# A fitted model's guesses for possibly hypothetical materials (not calculations)

Y₂Te₃ (C2/m, #12); ML-r²SCAN+rVV10; effective mass of holes: 0.5 m0
K₂ScTa₅O₁₅ (P4/mbm, #127); ML-r²SCAN+U; effective mass of holes: 2.7 m0
Cs2KLi3Zr3Se9 (P-1); ML-r²SCAN+rVV10; effective mass of holes: 0.9 m0
RaSrCrF₆ (P-3, #147); ML-r²SCAN+U; effective mass of holes: 33 m0
MnAsO4·H2O (C2/c); ML-r²SCAN+U; effective mass of holes: 6 m0
LiLa2Cr3Se2O16 (P1); ML-r²SCAN+U; effective mass of holes: 13 m0
Ac₂ZnO₄ (I4/mmm, #139); ML-r2SCAN; effective mass of holes: 0.8 m0
KNaPuO₃ (P2₁/m, #11); ML-r2SCAN; effective mass of holes: 8 m0
CsScF4 (Cmcm); ML-r2SCAN; effective mass of holes: 9 m0
Mg₁₄CoMnO₁₆ (P4/mmm, #123); ML-r²SCAN+U; effective mass of holes: 5 m0
KCa₇GaSn₆Te₇O₄₂ (P3, #143); ML-r²SCAN+rVV10; effective mass of holes: 16 m0
Mg₆CuZnO₈ (P2₁/m, #11); ML-r²SCAN+U; effective mass of holes: 3.2 m0
Ca₂OCl₅ (C2/m, #12); ML-r2SCAN; effective mass of holes: 5 m0
Fr3LiF4 (C2/m); ML-r2SCAN; effective mass of holes: 4 m0
AgCoTeO₆ (Cc, #9); ML-HSE06 with spin-orbit coupling where it matters, averaged at 300 K, over all directions; avg. m_h* at the HSE06 level: 3.1 m0
Mg₅SiSb₂ (R-3m, #166); ML-r²SCAN+rVV10; effective mass of holes: 0.4 m0